| Formula | Space group | Method | Poisson ratio |
|---|---|---|---|
| AsF | Pnma | ML-r2SCAN+rVV10 | 0.265 |
| cubic Ag₂CuLaNi₂PtY | F4̄3m | ML-r2SCAN | 0.394 |
| orthorhombic Sr-Ag-Ga compound Sr₅AgGa₂ | Pmmm | ML-r2SCAN | 0.290 |
| orthorhombic Ag-Zn-Ga compound Ag₅Zn₆Ga | Cmcm | ML-r2SCAN | 0.361 |
| monoclinic AlCr₃O₁₆P₄ | Pm | ML-r2SCAN+U | 0.193 |
| monoclinic La-Zr-Al-Au compound La₅Zr₆Al₁₈Au₅ | C2/m | ML-r2SCAN | 0.239 |
| Ti2Rh3Pt3 | Pmmm | ML-r2SCAN | 0.266 |
| SrCaCo2F8 | Cmm2 | ML-r2SCAN+U | 0.339 |
| tetragonal yttrium scandium aluminum chloride Y₂ScAlCl | P4/mmm | ML-r2SCAN | 0.248 |
| orthorhombic Co-Zn compound Co₅Zn₃ | Cmmm | ML-r2SCAN | 0.323 |
| Ti3Ni2CuGe3 | P4mm | ML-r2SCAN | 0.290 |
| tetragonal As₃CuHf₄NiP₃ | P4̄m2 | ML-r2SCAN | 0.286 |